Learned estimates of DFT results for known or invented materials (not simulated directly).

Calculations on MnSn2(PO4)3 [C2/c] with ML-r2SCAN+U yield an electron effective mass of 4 mₑ.
With ML-r2SCAN+rVV10, we obtain for monoclinic Ba₆BiSb₂As [P2₁/c] an electron effective mass of 0.28 mₑ.